Machine-learning estimates, not calculations

| Compound | Space group | System | Theory | Result |
|---|---|---|---|---|
| polar orthorhombic HfO2 | - | complex of an Al atom occupying a Hf site and Sr at a Hf site | ML-HSE06 | binding energy for all-neutral constituents 1.45 eV |
| 4H-SiC | - | O substituting for C and the F_C substitutional defect on neighbouring sites | estimated HSE06 | complex binding energy for total charge 0 1.57 eV |
| bixbyite In2O3 | - | Mo on In's site next to a vacancy of O | ML-estimated HSE06 | complex binding energy, Mo_In(+1) + v_O(+1) + e⁻ → Mo_In–v_O(+1) 0.37 eV |
| alpha-Al2O3 | R-3c | C replacing an O atom next to P replacing an Al atom | surrogate HSE06 | energy gain upon C_O(0) + P_Al(+2) → C_O–P_Al(+2) 1.55 eV |
| zinc-blende GaAs | F-43m | interstitial Li next to a single As vacancy | surrogate HSE06 | fixed-charge binding energy for v_As(-1) + Li_i(+1) + 2 e⁻ → v_As–Li_i(-2) 0.98 eV |
| wurtzite BeO | - | nearest-neighbor pair of an extra, interstitial F atom and a Ga_Be substitution | surrogate HSE06 | stabilization energy of the pair in Ga_Be(-3) + F_i(-1) → Ga_Be–F_i(-4) -0.37 eV |
| HfZrO4 | Pc | F_O-Ta_Zr complex, an ordered alloy | estimated HSE06 | binding energy of the complex formed via F_O(0) + Ta_Zr(-3) → F_O–Ta_Zr(-3) 0.51 eV |
| germanium | - | 1NN complex of one Si atom in place of a host Ge atom with Co substituting for Ge | surrogate HSE06 | binding energy (attraction positive) for Co_Ge(0) + Si_Ge(0) → Co_Ge–Si_Ge(0) 0.01 eV |
| monoclinic ZrO2 | - | F on O's site next to Sn on Zr's site | surrogate HSE06 | binding energy evaluated at the conduction band's bottom 0.58 eV |
| bixbyite Y2O3 | - | single C interstitial adjacent to the Ag_Y substitutional defect | estimated HSE06 | binding energy (positive if they attract) (Ag_Y(-2) + C_i(0) → Ag_Y–C_i(-2)) 0.9 eV |
| wurtzite GaN | - | one Ti atom in place of a host Ga atom and Hf on the Ga sublattice side by side | ML-HSE06 | pair binding energy (Hf_Ga(+1) + Ti_Ga(+1) → Hf_Ga–Ti_Ga(+2)) -0.35 eV |
| rutile SnO2 | - | Zn_Sn-Fe_i complex | ML-predicted HSE06 | binding energy of the complex formed via Zn_Sn(0) + Fe_i(+2) → Zn_Sn–Fe_i(+2) 2.54 eV |